Properties of ZnTe2I
ML-estimated highest phonon frequency: 183 cm-1